Surrogate-model predictions

Within surrogate r²SCAN+rVV10, Im-3m W(100) on I-42m V3S(100) is found to have an interface separation energy of 5.3 J/m². Within surrogate r²SCAN+rVV10, tetragonal Nb5Te4(100) on a half-Heusler TmNiSb(110) substrate (remark: this method failed a lab check: work of separation) is found to have an interface separation energy of 1.02 J/m². Within surrogate r²SCAN+rVV10, orthorhombic Bi2GeO5(100) on an orthorhombic MgGeN2(010) substrate is found to have an interface separation energy of 2.65 J/m². Within surrogate r²SCAN+rVV10, tetragonal Fe2B(001) on a hexagonal AuSn(0001) substrate is found to have an interface separation energy of 2.75 J/m².